{"compound": "CuSn2O2(PO4)2", "space_group": "Fddd", "method": "ML-r2SCAN meta-GGA", "valence-band hole effective mass [m_0]": 10.8}
{"compound": "monolayer α-In2Se3 (tetrahedral In down) on Ni(111)", "method": "ML-r2SCAN+rVV10", "unrelaxed separation energy per unit area [J/m²]": 1.28}
{"compound": "amorphous Y75Si25 oxide", "method": "ML-r2SCAN with HSE06's shift", "remark": "a learned potential made the glass; this method failed a lab check", "estimated Tauc band gap [eV]": 5.70}
{"compound": "amorphous Al60Si23Ti9Zr8 oxynitride with 16% N", "method": "ML-r2SCAN meta-GGA", "remark": "a learned potential made the glass", "εs": 9.9}